Surrogate-model predictions

1. In2O3 [Ia-3], Si migration by the interstitial mechanism, bixbyite, charge 0: estimated r2SCAN long-range migration barrier 1.47 eV
2. ZnTe [F-43m], Sn_i in charge state -2, zinc-blende: estimated r2SCAN migration barrier 0.97 eV
3. Al2O3 [C2/m], Sb migration by the interstitial mechanism, θ-phase, charge +3: surrogate r2SCAN migration barrier 1.4 eV
4. GeO2, mobile interstitial Br with charge +3, rutile: ML-r2SCAN kinetic barrier to long-range diffusion 1.22 eV